# Approximate values from a learned model

Task: estimate the ML-r2SCAN+rVV10 result for glassy Si0.9Zr0.1O1.333N0.444 (remark: a learned potential made the glass).
Answer: elastic modulus (E) 105 GPa

Q: What does ML-r²SCAN give for amorphous Co65Fe17Y18 (remark: a learned potential made the glass; the modulus is about 15% above a fully relaxed glass's)?
A: The elastic modulus (E) is 103 GPa.

Q: What does ML-r2SCAN+rVV10 give for glassy 51.6La2O3-36.1TeO2-12.3Al2O3 (mol%) (remark: a learned potential made the glass)?
A: The elastic modulus (E) is 69 GPa.

Task: estimate the ML-r²SCAN result for melt-quenched amorphous W41Pt41P18 (remark: a learned potential made the glass; the modulus is about 15% above a fully relaxed glass's).
Answer: elastic modulus (E) 159 GPa

Task: estimate the ML-r2SCAN+rVV10 result for glassy 43.8BaO-30.3HfO2-12.4Al2O3-13.5ZnO (mol%) (remark: a learned potential made the glass).
Answer: elastic modulus (E) 69 GPa

Task: estimate the ML-r2SCAN+rVV10 result for glassy 39.1Al2O3-43.8ZnO-17.2Ta2O5 (mol%) (remark: a learned potential made the glass).
Answer: elastic modulus (E) 118 GPa

Q: What does ML-r²SCAN give for amorphous W85Mo15 (remark: a learned potential made the glass; the modulus is about 15% above a fully relaxed glass's)?
A: The elastic modulus (E) is 224 GPa.

Q: What does ML-r2SCAN+rVV10 give for glassy Ge39Te56Se5 (remark: a learned potential made the glass)?
A: The elastic modulus (E) is 24 GPa.

Task: estimate the ML-r2SCAN+rVV10 result for amorphous Ta58Mo42 oxynitride with 52% N (remark: a learned potential made the glass).
Answer: elastic modulus (E) 136 GPa

Q: What does ML-r2SCAN+rVV10 give for glassy 82Al2O3-18B2O3 (mol%) (remark: a learned potential made the glass)?
A: The elastic modulus (E) is 145 GPa.

Task: estimate the ML-r2SCAN+rVV10 result for amorphous Al58Si24Na18 oxide (remark: a learned potential made the glass).
Answer: elastic modulus (E) 93 GPa

Q: What does ML-r2SCAN+rVV10 give for glassy Ge10Ga9Te81 (remark: a learned potential made the glass)?
A: The elastic modulus (E) is 21 GPa.

Task: estimate the ML-r2SCAN+rVV10 result for glassy 56.1SnO2-38.1GeO2-5.8Al2O3 (mol%) (remark: a learned potential made the glass).
Answer: elastic modulus (E) 106 GPa

Task: estimate the ML-r2SCAN+rVV10 result for amorphous Si64Ba28Ni8 oxide (remark: a learned potential made the glass).
Answer: elastic modulus (E) 56 GPa

Task: estimate the ML-r2SCAN+rVV10 result for glassy C71H29 (1.680 g/cc) (remark: a learned potential made the glass).
Answer: elastic modulus (E) 104 GPa

Q: What does ML-r2SCAN+rVV10 give for amorphous Hf85Ti15 oxide (remark: a learned potential made the glass)?
A: The elastic modulus (E) is 148 GPa.

Q: What does ML-r2SCAN+rVV10 give for glassy 64.2Ta2O5-12.8Nb2O5-16.5CaO-6.4La2O3 (mol%) (remark: a learned potential made the glass)?
A: The elastic modulus (E) is 84 GPa.

Q: What does ML-r2SCAN+rVV10 give for glassy Si0.58B0.34Sr0.08O1.384N0.244 (remark: a learned potential made the glass)?
A: The elastic modulus (E) is 63 GPa.

Task: estimate the ML-r2SCAN+rVV10 result for glassy 28.2Al2O3-53.8SiO2-17.9MgO (mol%) (remark: a learned potential made the glass).
Answer: elastic modulus (E) 101 GPa

Task: estimate the ML-r2SCAN+rVV10 result for glassy Fe48H37B15 (1.626 g/cc) (remark: a learned potential made the glass).
Answer: elastic modulus (E) 114 GPa

Task: estimate the ML-r2SCAN+rVV10 result for amorphous Zn53Ga32Hf15 oxide (remark: a learned potential made the glass).
Answer: elastic modulus (E) 103 GPa

Task: estimate the ML-r2SCAN+rVV10 result for amorphous Pb42Bi30Te28 oxide (remark: a learned potential made the glass).
Answer: elastic modulus (E) 31 GPa

Task: estimate the ML-r2SCAN+rVV10 result for glassy 78.7HfO2-9.3P2O5-12ZrO2 (mol%) (remark: a learned potential made the glass).
Answer: elastic modulus (E) 122 GPa

Q: What does ML-r2SCAN+rVV10 give for glassy Se30Ge23Te47 (remark: a learned potential made the glass)?
A: The elastic modulus (E) is 18 GPa.

Task: estimate the ML-r2SCAN+rVV10 result for glassy Ge34Si27Te33Se6 (remark: a learned potential made the glass).
Answer: elastic modulus (E) 40 GPa

Task: estimate the ML-r2SCAN+rVV10 result for glassy 25La2O3-41.2HfO2-33.8TiO2 (mol%) (remark: a learned potential made the glass).
Answer: elastic modulus (E) 105 GPa

Task: estimate the ML-r2SCAN+rVV10 result for glassy Ge44Te20S13Se23 (remark: a learned potential made the glass).
Answer: elastic modulus (E) 26 GPa

Q: What does ML-r2SCAN+rVV10 give for glassy Ge39Se42Te19 (remark: a learned potential made the glass)?
A: The elastic modulus (E) is 22 GPa.

Task: estimate the ML-r2SCAN+rVV10 result for glassy 90.1WO3-9.9Nb2O5 (mol%) (remark: a learned potential made the glass).
Answer: elastic modulus (E) 40 GPa

Task: estimate the ML-r2SCAN+rVV10 result for glassy Ge27In9Te64 (remark: a learned potential made the glass).
Answer: elastic modulus (E) 24 GPa

Task: estimate the ML-r2SCAN+rVV10 result for amorphous Ga25Sb20Ge7Te48 (remark: a learned potential made the glass).
Answer: elastic modulus (E) 30 GPa

Q: What does ML-r2SCAN+rVV10 give for glassy Ge30Sb45Te25 (remark: a learned potential made the glass)?
A: The elastic modulus (E) is 33 GPa.